Surrogate-model predictions

| Compound | Symmetry | System | Theory | Remark | Result |
|---|---|---|---|---|---|
| InGaZnO4 | P2/m | Ga on Zn's site next to Na on Zn's site, an ordered alloy | estimated HSE06 | - | E_B (neutral) 3.04 eV |
| monoclinic HfO2 | P21/c | Be on the Hf sublattice adjacent to one C atom in an interstitial position | estimated HSE06 | shallow levels aren't counted | E(+2/0) − E_VBM 3.32 eV |
| hexagonal La2O3 | - | one Se atom in place of a host O atom paired with a single Hf atom replacing La at nearest-neighbour distance | estimated HSE06 | shallow levels aren't counted | energy of the +7/+5 transition above the valence band top 0.57 eV |
| β-Ga2O3 | - | Ti on Ga's site next to interstitial Na | ML-predicted HSE06 | - | binding energy of the complex formed via Ti_Ga(+1) + Na_i(+1) → Ti_Ga–Na_i(+2) -0.35 eV |
| monoclinic ZrO2 | - | Ga-on-Zr substitution and P at a site normally held by Zr side by side | ML-predicted HSE06 | shallow levels aren't counted | transition level above valence band (+3/+2) 0.14 eV |
| bixbyite In2O3 | - | substitutional niobium on the indium sublattice paired with zinc at an indium site | surrogate HSE06 | shallow levels aren't counted | thermodynamic +2/+1 level above the valence band 0.19 eV |
| zinc-blende ZnS | - | As_Zn-Nb_Zn pair | ML-HSE06 | shallow levels aren't counted | transition level above valence band (+2/0) 1.66 eV |
| 3C-SiC | - | Au-on-C substitution directly beside Ge substituting for Si | ML-HSE06 | - | binding energy of the neutral pair 0.18 eV |
| cassiterite (SnO2) | - | As_Sn-Ca_Sn complex | ML-predicted HSE06 | - | binding energy, neutral complex from neutral partners 3.07 eV |
| bulk 2H-WSe2 | - | Sn-on-W substitution next to an interstitial F atom | ML-predicted HSE06 | - | binding energy for E_F pinned at the valence band's top 0.13 eV |
| wurtzite GaN | - | complex of interstitial F and the C_N substitutional defect at nearest-neighbour separation | ML-estimated HSE06 | - | E_B (neutral) 1.78 eV |
| Sc2O3 | Ia-3 | S atom at an interstitial site in charge state -2, bixbyite | estimated r2SCAN | - | migration barrier 1.83 eV |
| zinc-blende ZnSe | - | interstitial cobalt beside a Mn_Zn substitution | ML-predicted HSE06 | - | binding energy (positive if they attract) (Fermi level at the conduction band's bottom) 0.78 eV |
| HfZrO4 | Pc | Al_Hf-V_Hf complex, an ordered alloy | ML-predicted HSE06 | - | binding energy when E_F lies at mid-gap 0.07 eV |
| α-Al2O3 | - | single C interstitial immediately neighbouring a single Ba atom replacing Al | surrogate HSE06 | - | binding energy in the neutral charge state 3.6 eV |
| wurtzite BeO | P63mc | interstitial Fe beside Ti at a Be site | ML-HSE06 | shallow levels aren't counted | E(+3/+2) − E_VBM 2.73 eV |
| hafnon, HfSiO4 | - | Se interstitial [+6] | estimated r2SCAN | - | diffusion barrier 2.05 eV |
| Cu2O | Pn-3m | N_O substitution beside Ca on the Cu site | ML-predicted HSE06 | - | charge-neutral pair binding energy 2.19 eV |
| 2H-MoS2 | P63/mmc | Zr_Mo substitution next to the sulfur vacancy | estimated HSE06 | - | Fermi-level-dependent binding energy at mid-gap 0.19 eV |
| AlAs | F-43m | B migration by the interstitial mechanism, zinc-blende, charge +3 | surrogate HSE06 | - | migration energy 0.88 eV |
| wurtzite AlN | - | nearest-neighbor pair of tungsten replacing an aluminum atom and bromine on the nitrogen site | estimated HSE06 | - | complex binding energy, Br_N(+2) + W_Al(0) → Br_N–W_Al(+2) 0.73 eV |
| InP | F-43m | C in interstitial configuration, q = -2, zinc-blende | ML-predicted r2SCAN | - | long-range migration barrier 1.23 eV |
| Si2N2O | Cmc21 | Be at a Si site paired with a H atom at an interstitial site | surrogate HSE06 | - | binding energy of the -1 complex 2.84 eV |
| silicon | - | F atom at an interstitial site paired with a Ni_i interstitial | surrogate HSE06 | - | defect-pair binding energy for F_i(-1) + Ni_i(0) → F_i–Ni_i(-1) 0.36 eV |
| cubic GaAs | - | Zr_Ga substitutional defect paired with the Ga vacancy at nearest-neighbour distance | surrogate HSE06 | shallow levels aren't counted | (-1/-2) level measured from the valence band maximum 0.45 eV |
| zinc-blende ZnTe | - | one Cr atom in an interstitial position directly beside the Ca-on-Zn substitution | surrogate HSE06 | shallow levels aren't counted | thermodynamic charge transition level (+2/+1) from the valence band 0.23 eV |
| rhombohedral LaAlO3 | - | Nb_Al-Sn_Al complex | ML-HSE06 | - | binding energy with pair and constituents neutral 0.25 eV |
| β-Si3N4 | - | Ga_Si-Si_N pair | ML-estimated HSE06 | - | fixed-charge binding energy (q = -2) -0.48 eV |
| BAs | F-43m | +2 state of C atom at an interstitial site, zinc-blende | ML-estimated r2SCAN | - | long-range migration barrier 1.25 eV |
| zinc-blende SiGe | F-43m | Sb_Si-Mn_i complex, an ordered alloy | ML-HSE06 | shallow levels aren't counted | (+1/0) level measured from the valence band maximum 0.91 eV |
| C | Fd-3m | Be on the C site paired with substitutional Se on the C sublattice | ML-predicted HSE06 | - | stabilization energy of the pair in Be_C(-2) + Se_C(+2) → Be_C–Se_C(0) 5.42 eV |
| zinc-blende GaP | - | complex of a Zr_Ga substitution and a Fe_i interstitial | ML-HSE06 | - | fixed-charge binding energy for Zr_Ga(+1) + Fe_i(0) → Zr_Ga–Fe_i(+1) 0.28 eV |